Output of a DFT surrogate for materials that may not exist (not first-principles results):

ML-DFT-r2SCAN run on Cd2InSbSe2(010) surface [Imm2, no. 44] finished: ionization potential = 5.16 eV